# Output of a DFT surrogate for known or invented materials (not calculations)

largely disordered PtZr/a-Al2O3 interface, with 4.5 O/nm² at the interface; ML-r2SCAN meta-GGA (remark: a learned potential made the glass); unrelaxed work of separation 3.4 J/m²
MnSe2O5 in No. 15; ML-r2SCAN+U; bulk modulus 41 GPa